Estimates from a network trained on simulations for real and hypothetical materials.

[ML-r2SCAN+rVV10 with HSE06 band edges] P3121 Te(10-10) on F-43m ScPdSb(110): valence band offset ΔEv (positive if lower in ScPdSb) = -0.39 eV
[ML-r2SCAN+rVV10 with HSE06 band edges] orthorhombic Gd3GaO6 (110)/tetragonal MnO2 (101) interface (remark: 4f levels left out): valence band offset ΔEv (positive if lower in MnO2) = -0.01 eV
[ML-r2SCAN+rVV10 with HSE06 band edges] P4/nmm NdOBr(001) on F-43m CdS(100) (remark: 4f levels left out): valence band offset ΔEv (positive if lower in CdS) = -1.56 eV
[ML-r2SCAN+rVV10 with HSE06 band edges] tetragonal Ba2CaWO6 (101)/monoclinic AlWO4 (20-1) interface: valence band offset ΔEv (positive if lower in AlWO4) = 0.82 eV
[ML-r2SCAN+rVV10 with HSE06 band edges] Fm-3m PbF2(110) on Pbam PbZrO3(001): valence band offset ΔEv (positive if lower in PbZrO3) = -1.20 eV
[ML-r2SCAN+rVV10 with HSE06 band edges] rhombohedral Sb2Te3 (0001)/hexagonal ZnS (10-10) [4H polytype] interface: valence band offset ΔEv (positive if lower in ZnS) = 1.25 eV
[ML-r2SCAN+rVV10 with HSE06 band edges] Fm-3m PbF2(110) on R-3m KNdS2(10-14) (remark: 4f levels left out): valence band offset ΔEv (positive if lower in KNdS2) = -2.12 eV
[ML-r2SCAN+rVV10 with HSE06 band edges] cubic SnF3 (100)/fluorite CaF2 (111) interface: valence band offset ΔEv (positive if lower in CaF2) = 2.46 eV